Estimated by a model fitted to DFT

With ML-predicted r²SCAN+rVV10, we obtain for P-421c Pd4S(110) on P-62m CaP(10-10) (remark: this method failed a lab check: work of separation) an ideal work of separation (W_sep) of 2.8 J m-2.